| Formula | Symmetry | Theory | Estimated bandgap [eV] |
|---|---|---|---|
| In₃AlSb₂As₂ | No. 5 | ML-HSE06 | 0.76 |